Output of a DFT surrogate for real and hypothetical materials:

compound & space group & system & method & remark & result \\
\hline
orthorhombic antiperovskite Ba3GeO & - & point defect V_O & ML-hybrid DFT (HSE06) & further charges may be stable & (+1/0) thermodynamic transition level above the valence band edge 0.4 eV \\
Lu2TiO5 & Cmc21 & - & ML-r2SCAN, quasi-harmonic to first order & - & mean linear thermal expansion coefficient at 300 K from r2SCAN 5 ppm/°C \\
Cu(NO3)2 & Pmc21 & (102) surface & ML-r2SCAN+U+rVV10 & - & valence band maximum below the vacuum level 7.8 eV \\
CaAg on diamond(111) & - & - & ML-DFT (r2SCAN) & - & interfacial energy 3.2 J m⁻² \\
triclinic Mg2V2O7 & - & point defect As_O, optimal growth conditions for forming the defect & ML-r2SCAN with HSE06 band edges & further charges may be stable & ΔHf (EF = E_VBM + Eg/2) 3.3 eV \\
triclinic Mg8Zr7CuO23 & P-1, #2 & point defect O_i, optimal growth conditions for forming the defect & ML-r2SCAN with HSE06 band edges & further charges may be stable & ΔHf (EF = E_VBM + Eg/2) 2.1 eV \\
Na3LaSc2Se6 & P-4m2 & Cr on Sc's site, in the growth that favours it most & ML-r2SCAN+rVV10 with HSE06 band edges & further charges may be stable & ΔHf (EF = E_VBM + Eg/2) 0.4 eV \\
monoclinic Si2MoO6 & C2/m, #12 & - & ML-DFT (r2SCAN) & - & formation enthalpy -2.6 eV per atom \\
rhombohedral KBiO2 & R-3m, #166 & point defect H_i, optimal growth conditions for forming the defect & ML-r2SCAN with HSE06 band edges & further charges may be stable & ΔHf (EF = E_VBM + Eg/2) 0.5 eV \\
monoclinic Y3RuBi & P21/m, #11 & - & ML-r2SCAN+rVV10 & - & plasma energy 2.0 eV \\
CaSi on AlP(110) & - & - & ML-DFT (r2SCAN) & - & interfacial energy -0.1 J m⁻² \\
tetragonal RaLi2U2S7 & I4/mmm, #139 & - & ML-hybrid DFT (HSE06) & - & predicted VBM–CBM gap 2.0 eV \\
monoclinic ordered Cs0.5Rb0.5TlF2 & P2/m, #10 & - & ML-hybrid DFT (HSE06) & - & predicted VBM–CBM gap 4.4 eV \\
C30H10Ag2Br10Mo12 & P-1 & - & ML-HSE06+D3 & - & predicted VBM–CBM gap 0.4 eV \\
Fm-3m Ca(111) on P63mc BeO(10-10) & - & - & ML-r2SCAN+rVV10 & this method failed a lab check & work of separation 0.9 J m⁻² \\
Y6BeSe5 & C2/m & (101) surface & ML-DFT (r2SCAN) & - & H adsorption energy (r2SCAN) -0.6 eV \\
Hf(0001) on LaAlO3(10−10) (rhombohedral perovskite structure) & - & - & ML-r2SCAN+rVV10 with HSE06 band edges & - & electron barrier height 1.2 eV \\
rhombohedral Na7Y3In9BiO24 & R3, #146 & - & ML-DFT (r2SCAN) & - & effective mass of a hole (m*h) 8 m₀ \\
Cu2MgO4 & I41/a & Br on O's site & ML-r2SCAN with HSE06 band edges & further charges may be stable & (+1/0) thermodynamic transition level above the valence band edge 1.9 eV \\
TaGe2 & I4/mmm & (110) surface & ML-RPBE & - & RPBE adsorption energy of N -0.8 eV \\
amorphous Y83Zn10Ta7 oxide & - & - & ML-r2SCAN+rVV10 & a learned potential made the glass & mass density ρm 5.5 g/cm³ \\
monoclinic ZrTl2Te9Cl12(20-1) & C2, #5 & - & ML-DFT (r2SCAN) & - & valence band maximum below the vacuum level 6.3 eV \\
Ge3ZrO8 & Aem2 & - & ML-DD-RSH-CAM with spin-orbit coupling & - & predicted VBM–CBM gap 7.1 eV \\
two-layer Mo3Se4Cl & - & - & ML-r2SCAN+rVV10 & this method failed a lab check & work of separation 0.34 J m⁻² \\